Predictions of a model fitted to DFT for known or invented materials (not first-principles results)

Within ML-HSE06, on the structure from r2SCAN+rVV10, HfMnO2S2 (P21) is found to have an electronic permittivity in HSE06 of 8.7.